single-layer GeSe/Pd(110)
functional: ML-r2SCAN+rVV10
work of separation without relaxation: 3.49 J/m²

amorphous Pb80Ba20 oxide
functional: ML-r2SCAN+rVV10
remark: a learned potential made the glass
Young modulus: 30.1 GPa

VSbCl10 [P-1, triclinic]
functional: ML-r2SCAN+rVV10
hole effective mass m_h*: 6.6 m0

BiCaW2(331) [Fm-3m, cubic]
functional: ML-r²SCAN
specific surface energy: 0.36 J/m²

InAs/In0.6875Ga0.3125As0.8125Sb0.1875 heterojunction, (110) orientation, at the in-plane lattice constant of GaSb
functional: ML-HSE06 with spin–orbit coupling
remark: this method failed a lab check
conduction band discontinuity ΔE_c (positive if higher in In0.6875Ga0.3125As0.8125Sb0.1875): 0.03 eV

ZrMo5Ge7 [Imm2, orthorhombic]
functional: ML-r²SCAN
bulk modulus B_0: 184 GPa

SrZr(AsO4)2 [I-4m2], (112) surface, from the bulk band edges
functional: ML-HSE
ionisation energy: 8.18 eV

LaGaSe2 [P-1, triclinic]
functional: ML-r²SCAN
predicted bandgap: 0.91 eV

amorphous Co88Si12
functional: ML-r²SCAN
remark: a learned potential made the glass; the modulus is about 15% above a fully relaxed glass's
Young modulus: 163 GPa

ZnMg3O4 [Pm-3m, cubic]
functional: ML-HSE
electron band mass: 0.32 m0

Ag6MgIn [I4/mmm, tetragonal]
functional: ML-r²SCAN
predicted bandgap: 0.00 eV

CsNaHg2I6 [R-3]
functional: ML-r2SCAN+rVV10
ΔE_f: -0.83 eV atom⁻¹

amorphous SiO2/HfO2 with an oxide layer of 75% Ge and 25% Ag
functional: ML-r²SCAN
remark: a learned potential made the glass; this method failed a lab check; the HfO2 is largely crystalline
change in threshold voltage: -0.489 V

Sr4AuIn(100) [C2/c, monoclinic]
functional: an ML model of the study of adsorption in HSE06+D4 (starting from r2SCAN's structures)
H* adsorption energy ΔE_ads (hybrid DFT, HSE06+D4): -0.66 eV

Ti9InN7 [Immm]
functional: ML-r²SCAN
remark: without LO-TO splitting
highest Γ-point phonon frequency: 635 cm⁻¹

AuSn on N-terminated diamond(001)
functional: ML-r2SCAN with HSE06 band edges
remark: this method failed a lab check
n-type SBH: 3.29 eV